ML-r2SCAN+rVV10 gives the P-43m Cu3TaS4(110)/Pnma CsPbBr3(010) interface (remark: this method failed a lab check) a work of separation of 0.66 J m⁻². ML-r2SCAN+rVV10 predicts that the Imma Zn2SnO4(100) [spinel (110)]/F-43m ErNiSb(110) interface (remark: this method failed a lab check) has a work of separation of 2.24 J m⁻². ML-r2SCAN+rVV10 predicts that the Pca2_1 ZrO2(110)/F-43m BAs(110) interface (remark: this method failed a lab check) has a work of separation of 1.58 J m⁻². ML-r2SCAN+rVV10 gives the Fm-3m NaF(100)/P4/mmm NbIr(100) interface (remark: this method failed a lab check) a work of separation of 0.89 J m⁻². ML-r2SCAN+rVV10 predicts that the P4_32_12 SiO2(101)/F-43m SiGe(110) interface (remark: this method failed a lab check) has a work of separation of 2.07 J m⁻². ML-r2SCAN+rVV10 gives the Amm2 BaTiO3(100)/R-3m KYS2(0001) interface (remark: this method failed a lab check) a work of separation of 0.55 J m⁻². ML-r2SCAN+rVV10 predicts that Pnma ZrPtGe(001) on Fm-3m PbF2(111) (remark: this method failed a lab check) has a work of separation of 1.28 J m⁻². ML-r2SCAN+rVV10 gives the Fm-3m CeO2(111)/I4/mmm Sr3Ti2O7(001) interface (remark: this method failed a lab check) a work of separation of 0.89 J m⁻². ML-r2SCAN+rVV10 gives the P2/c GdTaO4(001)/P6_3/mmc WS2(0001) interface (remark: this method failed a lab check) a work of separation of 0.35 J m⁻². ML-r2SCAN+rVV10 gives the C2/m NiPS3(001)/C2/m SrBi2O4(100) interface (remark: this method failed a lab check) a work of separation of 0.26 J m⁻². ML-r2SCAN+rVV10 gives the Im-3m W(110)/P2_1/m PbTi3O7(100) interface (remark: this method failed a lab check) a work of separation of 1.38 J m⁻². ML-r2SCAN+rVV10 predicts that the Fm-3m Ag(110)/I-4 ZnGa2S4(100) interface (remark: this method failed a lab check) has a work of separation of 0.84 J m⁻². ML-r2SCAN+rVV10 gives the P6_3/mmc Be(0001)/I4_1/a SrWO4(001) interface (remark: this method failed a lab check) a work of separation of 0.59 J m⁻². ML-r2SCAN+rVV10 predicts that the Cmc2_1 Si2N2O(010)/P-3m1 SnSe2(0001) interface (remark: this method failed a lab check) has a work of separation of 0.42 J m⁻². ML-r2SCAN+rVV10 gives the Fm-3m Co2FeGa(111)/I-4 Cu2ZnSnS4(001) interface (remark: this method failed a lab check) a work of separation of 2.98 J m⁻². ML-r2SCAN+rVV10 gives the P-3m1 Sc2C(0001)/I4/mcm CuAl2(211) interface (remark: this method failed a lab check) a work of separation of 2.80 J m⁻².